ZnSc2O4 (Fd-3m) / ML-DFT (r2SCAN) / static dielectric constant ε0: 16.4
tetragonal InHfIrO₆ (P4₂nm) / ML-r2SCAN and PBEsol+U / static dielectric constant ε0: 26.5